Estimates from a network trained on simulations:

BL TiTaS4 / ML-r²SCAN+rVV10 (remark: this method failed a lab check) / separation energy per unit area 0.339 J/m^2
LuI(OH)2 homobilayer (parent space group 62) / ML-r²SCAN+rVV10 (remark: this method failed a lab check) / separation energy per unit area 0.650 J/m^2
BL Nb3TeCl7 / ML-r²SCAN+rVV10 (remark: this method failed a lab check) / separation energy per unit area 0.235 J/m^2
BL BaSbSe2F / ML-r²SCAN+rVV10 (remark: this method failed a lab check) / separation energy per unit area 0.332 J/m^2
BL BaBr2 / ML-r²SCAN+rVV10 (remark: this method failed a lab check) / separation energy per unit area 0.264 J/m^2
bilayer SnSe / ML-r²SCAN+rVV10 (remark: this method failed a lab check) / separation energy per unit area 0.494 J/m^2
BL Sb4Te3Se3 / ML-r²SCAN+rVV10 (remark: this method failed a lab check) / separation energy per unit area 0.310 J/m^2
BL CrAsSe3 / ML-r²SCAN+rVV10 (remark: this method failed a lab check) / separation energy per unit area 0.307 J/m^2
BL AsO2 / ML-r²SCAN+rVV10 (remark: this method failed a lab check) / separation energy per unit area 0.342 J/m^2
BL LiOH / ML-r²SCAN+rVV10 (remark: this method failed a lab check) / separation energy per unit area 0.307 J/m^2
bilayer AlS2 / ML-r²SCAN+rVV10 (remark: this method failed a lab check) / separation energy per unit area 0.283 J/m^2
BL NbC4O4F(H2O)2 / ML-r²SCAN+rVV10 (remark: this method failed a lab check) / separation energy per unit area 0.362 J/m^2